Estimates, from a fitted model

# ML-estimated fundamental band gap [electronvolts]; ML-estimated electronic dielectric constant; ML-estimated enthalpy of formation [eV/atom]
KSbZnSe3 is 1.75 6.3 -0.76
In3AgSb2Te2 is 0.28 11.4 -0.23
Fe3AsCl3 is 1.63 6.1 -0.74
CsErSrTe3 is 2.34 5.6 -1.67
Sr4Sb3S8Cl is 1.97 6.3 -1.44
LuCuO3 is 1.48 6.3 -2.29
Cd0.58Mg0.5S0.5Se0.42 is 2.66 5.00 -1.10
RuBi(SiO3)3 is 2.29 3.43 -2.38